crystal, space group, method, result
Ta7Al14GaCu3Ni7, P4/mmm, ML-r2SCAN, ε_2^inter(1.25 eV) 33.6
AgCu2PSe4, I-42m, ML-r2SCAN, vibrational free energy F_vib at T = 600 K -189 meV atom⁻¹
TaO3, P21/m, ML-r2SCAN+rVV10, vibrational free energy F_vib at T = 100 K 71.2 meV atom⁻¹
ThSnSe3, Pnma, ML-r2SCAN+rVV10 shifted to the HSE06 gap, optical absorption coefficient for vertical transitions at a wavelength of 589 nm 2.2 per μm
La2MgAl5, Amm2, ML-r2SCAN, ρλ product along the least favorable axis 34.1 ×10⁻¹⁶ Ω m²
TiNi15Si4, P4/mmm, ML-r2SCAN, CIE L* 84.7
InTe2S, Cmcm, ML-r2SCAN+rVV10, C13 25 GPa
V3CrCuBi3O16, P4/mmm, ML-r2SCAN+U, vibrational free energy F_vib at T = 600 K -60 meV atom⁻¹